Surrogate-model predictions

| Formula | Space group | Case | Theory | Result |
|---|---|---|---|---|
| molybdenite (MoS2) | P63/mmc | complex of Al at a Mo site and a N atom occupying a S site | estimated HSE06 | stabilization energy of the pair in Al_Mo(-1) + N_S(-1) → Al_Mo–N_S(-2) -0.07 eV |
| bulk hexagonal BN | - | nearest-neighbour configuration of the Ag-on-B substitution and Ni at an interstitial site | surrogate HSE06 | energy lowering upon pairing, Ag_B(-1) + Ni_i(0) → Ag_B–Ni_i(-1) 3.23 eV |
| α-Al2O3 | R-3c | extra, interstitial Cu atom beside Si substituting for Al | ML-estimated HSE06 | charge-conserving binding energy for Si_Al(+1) + Cu_i(+3) → Si_Al–Cu_i(+4) -1.03 eV |
| β-Ga2O3 | C2/m | 1NN complex of O on the Ga sublattice with a single Li atom replacing Ga | ML-estimated HSE06 | binding energy of the pair in charge state -1 1.64 eV |
| monoclinic HfO2 | P21/c | Ni_Hf-Li_i pair | ML-HSE06 | pair binding energy at total charge +2 0.21 eV |
| baddeleyite (ZrO2) | - | N substituting for O in the first coordination shell of a single Ba atom replacing Zr | ML-predicted HSE06 | binding energy (positive if they attract) (Fermi level at the host's own trapped hole's level) 1 eV |
| diamond cubic Si | Fd-3m | Sc on Si's site next to interstitial Fe | ML-HSE06 | E_B (neutral) 1.37 eV |
| α-quartz SiO2 | - | Be on Si's site next to Ge on Si's site | ML-estimated HSE06 | binding energy (positive if they attract) (Be_Si(-2) + Ge_Si(0) → Be_Si–Ge_Si(-2)) 0.14 eV |
| tungstenite (WS2) | P63/mmc | Na in place of one W atom paired with Se at a S site | ML-HSE06 | binding energy in the neutral charge state 0.27 eV |
| diamond | - | Cl on C's site next to O on C's site | ML-HSE06 | binding energy (positive if they attract) (Cl_C(+1) + O_C(0) → Cl_C–O_C(+1)) 6.03 eV |
| SiGe, ordered as zinc blende (the real alloy is random) | - | complex of sodium on the silicon site and antimony on the silicon site | estimated HSE06 | complex binding energy with E_F at mid-gap 0.48 eV |
| wurtzite ZnO | P63mc | I_O-P_Zn pair | ML-predicted HSE06 | binding energy (positive if they attract) (I_O(+1) + P_Zn(+1) → I_O–P_Zn(+2)) -0.06 eV |
| wurtzite BeO | - | complex of Si replacing a Be atom and a Fe_i interstitial | surrogate HSE06 | binding energy associated with Si_Be(+2) + Fe_i(+2) → Si_Be–Fe_i(+4) -2.75 eV |
| wurtzite GaN | - | Li_i defect with Cl at an interstitial site as its nearest neighbour | ML-HSE06 | reaction energy gain for Cl_i(-1) + Li_i(+1) → Cl_i–Li_i(0) 0.92 eV |
| Hf0.5Zr0.5O2 in hafnia's polar orthorhombic form, with Hf and Zr in alternate (001) planes | - | nearest-neighbour pair of the Y_Zr substitutional defect and Cd substituting for Hf | ML-HSE06 | binding energy when E_F lies at the host's own trapped hole's level 0.57 eV |
| bixbyite In2O3 | Ia-3 | Li_In substitution beside arsenic replacing an indium atom | surrogate HSE06 | reaction energy gain for As_In(+2) + Li_In(-1) → As_In–Li_In(+1) 1.38 eV |
| CaF2 | Fm-3m | complex of the F vacancy and a Cr atom at an interstitial site | estimated HSE06 | binding energy (positive if they attract) (v_F(+1) + Cr_i(+1) → v_F–Cr_i(+2)) -0.09 eV |
| wurtzite AlN | - | nearest-neighbour configuration of the Al monovacancy and the Fe_Al substitutional defect | estimated HSE06 | binding energy (positive if they attract) (Fe_Al(0) + v_Al(-3) → Fe_Al–v_Al(-3)) 0.36 eV |
| rock-salt MgO | - | first-neighbour pair formed by Fe at an interstitial site and Ca substituting for Mg | ML-HSE06 | complex binding energy, Ca_Mg(0) + Fe_i(+1) → Ca_Mg–Fe_i(+1) 0.09 eV |
| hexagonal La2O3 | - | Si_O substitution paired with a C_i interstitial | ML-estimated HSE06 | defect-pair binding energy for Si_O(-1) + C_i(-1) → Si_O–C_i(-2) 1.68 eV |
| InGaZnO4 | P2/m | Ca_In-Na_i complex, an ordered alloy | estimated HSE06 | stabilization energy of the pair in Ca_In(-1) + Na_i(+1) → Ca_In–Na_i(0) 0.49 eV |
| rutile GeO2 | - | complex of a Ca_Ge substitution and a Na_Ge substitution | ML-predicted HSE06 | binding energy (positive if they attract) (Ca_Ge(0) + Na_Ge(-1) → Ca_Ge–Na_Ge(-1)) 2.06 eV |
| diamond-cubic Ge | Fd-3m | Pt on Ge's site next to Te on Ge's site | ML-HSE06 | stabilization energy of the pair in Pt_Ge(0) + Te_Ge(+2) → Pt_Ge–Te_Ge(+2) 0.63 eV |
| zircon (ZrSiO4) | - | B_Zr-C_O complex | surrogate HSE06 | reaction energy gain for B_Zr(-1) + C_O(-1) → B_Zr–C_O(-2) 0.8 eV |
| zinc-blende GaAs | F-43m | Ag on Ga's site next to Sc on Ga's site | ML-predicted HSE06 | binding energy when E_F lies at the valence band's top 0.05 eV |
| sinoite (Si2N2O) | - | substitutional sodium on the silicon sublattice beside a F_O substitution | ML-estimated HSE06 | binding energy (positive if they attract) (Fermi level at the valence band's top) 1.19 eV |
| 4H-SiC | - | nearest-neighbor pair of tin on the silicon site and an As_Si substitution | estimated HSE06 | pair binding energy at total charge +1 -0.03 eV |